{"compound": "RbMgAuS₂", "space_group": "Cmme, #67", "method": "ML-r2SCAN+rVV10 shifted to the HSE06 gap", "onset of direct absorption at 10 per μm [eV]": 3.91}
{"compound": "Nb₂RuPtGe₂", "space_group": "I-42d, #122", "method": "ML-DFT (r2SCAN)", "highest longitudinal phonon frequency at gamma [cm-1]": 288}
{"compound": "RbMg2TlBi2", "space_group": "P4mm", "method": "ML-r2SCAN+rVV10 shifted to the HSE06 gap", "efficiency of an ideal solar cell 0.5 μm thick by direct absorption [%]": 11.7}
{"compound": "Pd₄BiSb", "space_group": "C2/m, #12", "method": "ML-DFT (r2SCAN)", "reflectance (550 nm) [%]": 55.9}
{"compound": "Fm-3m KCl(100) on C2/c BiVO4(010)", "method": "ML-r2SCAN+rVV10 with HSE06 band edges", "conduction offset (film less substrate) [eV]": 3.01}
{"compound": "SrAl₂Ge₂O₈", "space_group": "C2/c, #15", "system": "at 300 K", "method": "ML-DFT (r2SCAN)", "heat capacity weighted anharmonic linewidth percent of frequency": 4.51}
{"compound": "TiV₂O₄", "space_group": "P-1, #2", "method": "ML-r2SCAN+U and HSE06", "refractive index": 2.71}
{"compound": "Ag₃TaS₂Se₂", "space_group": "Cmm2, #35", "method": "ML-r2SCAN+rVV10", "vibrational free energy (100 K) [meV/atom]": 21.0}